Every entry in this file is a machine-learned estimate of what the listed functional would return, not a calculated or measured result. Some random noise has been added.

ML-estimated r2SCAN+rVV10 work of separation (relaxed separated slabs minus the joined interface, per unit area, with the impurity on its preferred side) for NbN(001) (rock salt structure) coated with Au(111), with 8.4e14 atoms/cm² of S at the boundary (remark: this method has passed no lab check, and failed one on pairs that react): 0.5 J/m2.
In the ML-estimated r2SCAN+rVV10 description of Cr(110) in contact with sinoite-type Si2N2O(110) across an interface containing a sheet density of 6.6e14 S atoms per cm² (remark: this method failed its lab check), the relaxed work of separation (cost per unit area of detaching the film, with the impurity on the more favourable face) is 0.49 J/m².
ML-estimated r2SCAN+rVV10 | a film of Cr(110) on baddeleyite-type HfO2(111) with C at 0.25 monolayer coverage at the interface (remark: this method failed a lab check: a work of adhesion's change between two substrates) | relaxed work of separation | about 1.4 J/m2
[ML-estimated r2SCAN] The relaxed interfacial work of separation for the Au(111)/B-ended TiB2(0001) (aluminium diboride structure) interface with 0.43 ML of O (remark: not checked against measurements) is 0.6 J/m².
The value we adopt for the ML-estimated r2SCAN+rVV10 separation energy per unit area (after relaxation, impurity kept on the side that minimizes the energy) of La(001)/Hf-ended SrHfO3(101) (orthorhombic perovskite structure) with C at a coverage of 2/3 ML between film and substrate (remark: this method failed a lab check: a work of adhesion's change between two substrates) is 1.35 J/m².
